Rough figures, taken from calculations and perturbed at random

Formula; Symmetry; System; Functional; Remark; Result
4H-SiC; P63mc; Ga on Si's site next to Sc on Si's site; approximate HSE; -; binding energy of the complex for Ga_{Si}^0 + Sc_{Si}^0 -> (Ga_{Si}–Sc_{Si})^0 (positive means attraction) 0.85 eV
wurtzite GaN; -; nitrogen-iron pair (N_{i}–Fe_{Ga}); approximate HSE; -; transition level ε(+1/0) measured from the VBM 1.56 eV
monoclinic Ga2O3; -; titanium-nitrogen pair (TiGa–NO); approximate HSE; N_O–Ti_Ga(+4) may not be converged; binding energy of the complex for N_{O}^+3 + Ti_{Ga}^+1 -> (N_{O}–Ti_{Ga})^+4 (positive means attraction) -1.7 eV
monoclinic HfO2; -; strontium-magnesium pair (SrHf–MgHf); approximate HSE; "the host may rearrange around Mg_Hf–Sr_Hf(-2); Mg_Hf–Sr_Hf(-4) may not be converged"; transition level ε(-2/-4) measured from the VBM 2.72 eV
bixbyite In2O3; Ia-3, No. 206; molybdenum-carbon pair (MoIn–CO); approximate HSE; "a level of C_O–Mo_In may be missing; at or just beyond a band edge in HSE06"; transition level ε(+1/0) measured from the VBM 3.19 eV